Estimates for ideal, clean interfaces

[ML-estimated r2SCAN+rVV10] orthorhombic Hf3AlN(001) on a monoclinic Ni3Sn4(001) substrate: ideal work of separation = 2.79 J m⁻²
[ML-estimated r2SCAN+rVV10] Fm-3m VN(100) on P63/mmc VP(10-10): ideal work of separation = 1.1 J m⁻²
[ML-estimated r2SCAN+rVV10] C2/m CoGe(100) on C2/c LiTa3O8(110) (remark: this method failed a lab check: work of separation): ideal work of separation = 0.68 J m⁻²
[ML-estimated r2SCAN+rVV10] rhombohedral RbErO2(0001) on an orthorhombic Ba3P4(010) substrate: ideal work of separation = 0.3 J m⁻²
[ML-estimated r2SCAN+rVV10] Pnma Ni2Si(100) on P4/mmm NbRu(110): ideal work of separation = 4.38 J m⁻²
[ML-estimated r2SCAN+rVV10] cuprite Cu2O(110) on a cubic Mg3NF3(100) substrate: ideal work of separation = 1.72 J m⁻²
[ML-estimated r2SCAN+rVV10] hexagonal TiB2(10-11) on an orthorhombic IrSi(010) substrate: ideal work of separation = 3.67 J m⁻²
[ML-estimated r2SCAN+rVV10] P-3m1 Ag2F(10-10) on P63/mmc AgCoO2(10-10) (remark: this method failed a lab check: work of separation): ideal work of separation = 1.11 J m⁻²
[ML-estimated r2SCAN+rVV10] hexagonal TaSi2(0001) on a tetragonal Pr2O2Te(101) substrate (remark: this method failed a lab check: work of separation): ideal work of separation = 1.11 J m⁻²
[ML-estimated r2SCAN+rVV10] fcc Cu(110) on a hexagonal WN(0001) substrate: ideal work of separation = 4.46 J m⁻²
[ML-estimated r2SCAN+rVV10] tetragonal Co2B(101) on an orthorhombic SrSn(001) substrate: ideal work of separation = 2.06 J m⁻²
[ML-estimated r2SCAN+rVV10] cubic TmAu(110) on a hexagonal PbI2(0001) [4H polytype] substrate (remark: this method failed a lab check: work of separation): ideal work of separation = 0.76 J m⁻²